Surrogate-model predictions for known or invented materials.

Crystal & Symmetry & Method & Plasma frequency [eV] \\
\hline
CuGe5Te5Au & Pm & ML-r²SCAN & 2.71 \\
Au$_{4}$Mg$_{7}$Ca$_{3}$ & C2/m & ML-r²SCAN & 4.45 \\